Estimated by a model fitted to DFT

film of iridium(110) on silver(110)
functional: ML-estimated r2SCAN+rVV10
work of interfacial separation: 3.18 J/m²

film of technetium(101̄0) on Y₃Ge₅(001)
functional: ML-estimated r2SCAN+rVV10
work of interfacial separation: 3.33 J/m²

film of Hf₃Si₂(110) on terbium(0001)
functional: ML-estimated r2SCAN+rVV10
work of interfacial separation: 3.36 J/m²

film of molybdenum diphosphide (010) on aluminum(100)
functional: ML-estimated r2SCAN+rVV10
work of interfacial separation: 1.66 J/m²

film of titanium aluminum carbide 312 (0001) on Ru₅Si₃(110)
functional: ML-estimated r2SCAN+rVV10
work of interfacial separation: 5.07 J/m²

P42/mnm GeO2(110) on P21/c La2SiO5(100)
functional: ML-estimated r2SCAN+rVV10
work of interfacial separation: 1.44 J/m²

film of Pd₁₆S₇(110) on ErMg(110)
functional: ML-estimated r2SCAN+rVV10
work of interfacial separation: 3.71 J/m²

film of Pd₇Se₂(001) on ceria(110)
functional: ML-estimated r2SCAN+rVV10
remark: this method failed a lab check: work of separation
work of interfacial separation: 1.31 J/m²